# Estimates from a network trained on simulations for real and hypothetical materials (not simulated directly)

Within ML-r2SCAN meta-GGA, the SiO2/InSb interface (remark: a learned potential made the glass) is found to have a work per unit area to separate the interface without relaxation of 0.28 J/m^2.
the Al2O3/Mn3Co interface, with 4.5 O/nm² at the interface was studied in ML-r2SCAN meta-GGA (remark: a learned potential made the glass), where its work per unit area to separate the interface without relaxation equals 2.03 J/m^2.